Estimates for ideal, clean interfaces

Crystal	Functional	Interface separation energy [J m⁻²]
cubic barium selenide (100)/rhombohedral barium hexafluorosilicate (11-20) junction	ML-predicted r²SCAN+rVV10	0.31